| formula | symmetry | system | method | remark | result |
|---|---|---|---|---|---|
| amorphous 79.5HfO2-20.5Nb2O5 (mol%) | - | - | ML-r²SCAN | a learned potential made the glass | static dielectric constant 20.3 |
| P-421m AgYTe2(001) on Pm-3m SrTiO3(100) | - | - | ML-r²SCAN+rVV10 with HSE06 band edges | - | valence offset (film less substrate) 2.98 eV |
| Al2H5C6N15 | P-1 | - | ML-HSE06 | - | electronic permittivity 2.93 |
| Mn5O13Sr5(211) surface | P4/m | - | ML-r²SCAN+rVV10 | - | ionization potential 4.30 eV |
| F-43m ZnTe(110) with a Pm-3m SrTl(111) overlayer | - | - | ML-r²SCAN+rVV10 | this method failed a lab check | work of separation 0.99 J/m² |
| Ba3O8V2 | R-3m | potassium atom occupying a barium lattice site, in the growth that favours it most | ML-r²SCAN with HSE06 band edges | further charges may be stable | formation energy with Fermi level in mid gap -0.33 eV |
| BL Nb2Te | - | - | ML-r²SCAN+rVV10 | this method failed a lab check | work of separation 0.520 J/m² |
| Cu3NiO4 | P-1 | Ni migration by the vacancy mechanism, charge: 2, path: the easiest | ML-HSE06 on a learned potential's paths | - | migration barrier 1.29 eV |
| CsSrRu3IrAs4 | Pmm2 | (100) surface | ML-r²SCAN | - | surface energy 0.66 J/m² |
| CSnTi3(131) surface | Cmcm | - | ML-RPBE | - | adsorption energy of H by RPBE -1.00 eV |
| CaRh2O4 | Fd-3m | temperature: 300 | ML-r²SCAN | - | mean lattice thermal conductivity with one isotope of each element at 300 K by the Boltzmann equation in r2SCAN 19.7 W/(m K) |
| Ga0.8125Al0.1875As–Ge heterointerface on a (110) Si substrate | - | - | ML-HSE06+SOC | this method failed a lab check | electron barrier from the first layer into the second -0.19 eV |